# A fitted model's guesses

Crystal & Symmetry & Theory & Phonon contribution to the Helmholtz free energy (T = 50 K) [meV per atom] \\
\hline
H3GdSi2O7 & P63/mcm & ML-DFT-r2SCAN & 134.1 \\
triclinic SrCoN$_{3}$ & P$\bar{1}$, triclinic & ML-DFT-r2SCAN & 76.0 \\